Calculated results with some random noise added

Calculations on a defect pair of Si at the Hf position and a Hf monovacancy in ordered Hf$_{0.5}$Zr$_{0.5}$O$_2$ (Pc, No. 7) (ordered alloy) with approximate HSE (remark: Si_Hf–v_Hf(-4) may not be converged; v_Hf can rearrange into a lower defect) yield an E$_b$ for Si$_{Hf}^{0}$ + V$_{Hf}^{-4}$ -> (Si$_{Hf}$–V$_{Hf}$)$^{-4}$ (positive = bound) of 1.41 eV. Calculations on a defect pair of N at the O position and Sr at the Zr position in monoclinic zirconium(IV) oxide with approximate HSE (remark: N_O–Sr_Zr(0) has rearranged away from the named sites; the host may rearrange around N_O–Sr_Zr(0); the host may rearrange around Sr_Zr(0)) yield an E$_b$ for neutral defects (positive = bound) of 2.43 eV. Calculations on Co$_{i}$ migration in polar orthorhombic hafnium(IV) oxide (Pca2$_1$, No. 29) (charge state +3) with approximate HSE (remark: At the highest saddle the closed shell isn't the lowest electronic state; If the spin changes on the way, to 4 unpaired electrons, the barrier in r2SCAN could be as low as 2.86 eV; If the spin changes on the way, to 4 unpaired electrons, the barrier in HSE06 could be as low as 2.84 eV; If the spin changes on the way, to 2 unpaired electrons, the barrier in r2SCAN in the smaller cell could be as low as 3.11 eV) yield a barrier to migration in the [0 0 1] direction of 3.78 eV. With approximate HSE, we obtain for a defect pair of a substitutional B impurity and a substitutional Bi impurity in elemental silicon an E$_b$ for Fermi level in the middle of the gap (positive = bound) of 0.59 eV. Calculations on In on Ga's site next to O on As's site in zinc-blende GaAs (F-43m) with approximate HSE yield an E$_b$ for In$_{Ga}^{0}$ + O$_{As}^{+1}$ -> (In$_{Ga}$–O$_{As}$)$^{+1}$ (positive = bound) of 0.4 eV. With approximate HSE, we obtain for F on N's site next to In on Ga's site in wurtzite GaN (P63mc) an E$_b$ for F$_{N}^{0}$ + In$_{Ga}^{0}$ -> (F$_{N}$–In$_{Ga}$)$^{0}$ (positive = bound) of 1.1 eV. With approximate HSE, we obtain for a defect pair of Be at the B position and a B monovacancy in zinc-blende boron nitride (remark: Be_B–v_B can rearrange into a lower defect) an E$_b$ for Fermi level in the middle of the gap (positive = bound) of -0.76 eV. With approximate HSE, we obtain for a defect pair of a substitutional O impurity and a substitutional S impurity in diamond (carbon) (remark: O_C–S_C(0) has rearranged away from the named sites) a (0/+1) donor level above the valence band of 1.37 eV. Calculations on C on O's site next to interstitial Na in alpha-quartz SiO2 (P3221) with approximate HSE (remark: C_O–Na_i(+2) may not be converged) yield an E$_b$ for C$_{O}^{+1}$ + Na$_{i}^{+1}$ -> (C$_{O}$–Na$_{i}$)$^{+2}$ (positive = bound) of 0.04 eV. With approximate HSE, we obtain for a defect pair of Ge at the Si position and a Si antisite on the N site in beta-trisilicon tetranitride (P6$_3$/m, No. 176) (remark: Ge_Si–Si_N(+1) can rearrange into a lower defect; the host may rearrange around Ge_Si–Si_N(+1); Ge_Si–Si_N can rearrange into a lower defect) a (+1/+2) double donor level above the valence band of 2.16 eV. With approximate r²SCAN, we obtain for K migration by the interstitial mechanism in SiC (P63mc) (4H, charge +1) (remark: r2SCAN's barrier changed by -0.42 eV from the smaller supercell to the larger, so it may not be converged in the cell's size; At the highest saddle the closed shell isn't the lowest electronic state) a (0 0 1) in-plane migration barrier of 2.45 eV. With approximate HSE, we obtain for a defect pair of Al at the Y position and Ge at the Y position in cubic yttrium sesquioxide (remark: some electrons of Al_Y–Ge_Y(-5) may be the host's own; Al_Y–Ge_Y(-5) may not be converged; some electrons of Ge_Y(-3) may be the host's own) an E$_b$ for Al$_{Y}^{-1}$ + Ge$_{Y}^{-3}$ + e⁻ -> (Al$_{Y}$–Ge$_{Y}$)$^{-5}$ (positive = bound) of 0.27 eV.